Estimated by a model fitted to DFT

Formula  Symmetry  Case  Functional  Remark  Result
cubic BAs  -  Ti-Ta pair (Ti_B–Ta_B)  surrogate HSE06  -  binding energy (positive if they attract) (Fermi level at the valence band's top) -0.61 eV
zinc-blende BN  F-43m  diffusion of interstitial Ru, doubly positive  ML-estimated r²SCAN  -  migration barrier 2.37 eV
o-HfO2  Pca21  W-Lu pair (W_Hf–Lu_Hf)  ML-predicted HSE06  -  binding energy (positive if they attract) (between neutral defects) 3.15 eV
zinc-blende GaP  F-43m  diffusion of the Mo_Ga-V_Ga complex, net charge 0  ML-r²SCAN  -  migration barrier 2.33 eV
ZrSiO4  I41/amd  Zn-Ba pair (Zn_Si–Ba_Si)  ML-predicted HSE06  shallow levels aren't counted  transition level above valence band (-1/-2) 1.83 eV
zinc-blende AlAs  F-43m  Sc on Al's site next to a vacancy of As  ML-HSE06  -  binding energy (positive if they attract) (Sc_Al(0) + v_As(0) → Sc_Al–v_As(0)) 0.89 eV
rutile GeO2  P42/mnm  C on Ge's site next to Sb on Ge's site  estimated HSE06  -  binding energy (positive if they attract) (C_Ge(0) + Sb_Ge(+1) → C_Ge–Sb_Ge(+1)) 0.36 eV
zinc-blende GaAs  -  vacancy-Se pair (V_As–Se_As)  ML-estimated HSE06  shallow levels aren't counted  transition level above valence band (+2/0) 0.48 eV
MgO  Fm-3m  Sn-Ca pair (Sn_Mg–Ca_Mg)  surrogate HSE06  shallow levels aren't counted  transition level above valence band (0/-1) 6.35 eV
β-Ga2O3  C2/m  diffusion of the P_O-V_O complex, singly positive  ML-estimated HSE06  -  migration barrier 2.78 eV
low quartz (SiO2)  -  vanadium at an interstitial site adjacent to a Ge-for-Si substitution  ML-estimated HSE06  shallow levels aren't counted  transition level above valence band (+1/0) 4.8 eV
hexagonal La2O3  -  Cl-Be pair (Cl_O–Be_La)  estimated HSE06  shallow levels aren't counted  transition level above valence band (+2/0) 1.04 eV